The following values are all machine-learning estimates of the named functional's results, rather than calculations or measurements. Some random noise has been added.

For the a-Y2O3/Si (100) heterointerface hosting an extra Zn atom between lattice sites (remark: an idealized interface; a learned potential made the glass), the interfacial dopant segregation energy at the surrogate r2SCAN level of theory is -0.92 eV.
Question: For C on a host lattice site where a-Mg0.8Al0.2O1.1 meets Si (100) (remark: an idealized interface; a learned potential made the glass), what is the segregation energy (final minus initial energy as the dopant leaves the semiconductor interior for the best interface site) in surrogate r2SCAN? Answer: -1.52 eV.
For the HfSi2/SiGe (100) interface with P at a site normally held by Si (remark: an idealized interface), surrogate r2SCAN gives the interfacial segregation energy as about -2.61 eV.
Method: surrogate r2SCAN; property: energy of segregation (dopant at the optimal interface site minus dopant in the semiconductor); structure: an interstitial Mn atom at the interface of ZrGe on SiGe (110) (remark: an idealized interface); value: -2.2 eV.
Modelling C on a host lattice site where Zr5Te4 meets Si (110) (remark: an idealized interface) with surrogate r2SCAN, one finds that the segregation energy (negative when the best interface site is more stable than a site inside the semiconductor) is -1.4 eV.
In surrogate r2SCAN, the interface segregation energy associated with Sn on a host lattice site at the plane of contact between Ir and Si (110) (remark: an idealized interface) is -0.41 eV.
We report the surrogate r2SCAN segregation energy (energy change on moving the dopant from inside the semiconductor to its most stable interface site) for the Co_i defect at the Ge (110) face beneath a layer of Ti2Pd (relaxed from COD 1522585) (remark: an idealized interface) as -2.8 eV.
When an interface between Mo3Ge and Si (100) containing substitutional Al on the Si site (remark: an idealized interface) is treated with surrogate r2SCAN, the energy of segregation (dopant at the optimal interface site minus dopant in the semiconductor) is -1.56 eV.
The segregation energy (energy change on moving the dopant from inside the semiconductor to its most stable interface site) for the Mn_i defect sitting between the a-Ga2O3 film and the Si3Ge (001) surface (remark: an idealized interface; a learned potential made the glass), according to surrogate r2SCAN, is 0.0 eV.
